compound & symmetry & method & formation enthalpy [eV per atom] \\
\hline
Hf5Si3B3W5 & R-3m & ML-r2SCAN meta-GGA & -0.62 \\
Ti5MoCo4 & P4/mmm & ML-r2SCAN meta-GGA & -0.30 \\
Cs2CdGeTe4 & No. 5 & ML-r²SCAN+rVV10 & -0.73 \\
Mg4Mn4Cr18As9S14 & I4/m & ML-r2SCAN meta-GGA & -0.80 \\
Sr-La-Zn-Sn compound SrLa8Zn12Sn15 & No. 189 & ML-r2SCAN meta-GGA & -0.56 \\
La5Si2Te2 & No. 64 & ML-r²SCAN+rVV10 & -1.22 \\
Mo-Co-Zn compound MoCoZn & No. 107 & ML-r2SCAN meta-GGA & 0.06 \\
Ba3Hf2Fe3IrAu2 & No. 36 & ML-r2SCAN meta-GGA & -0.24 \\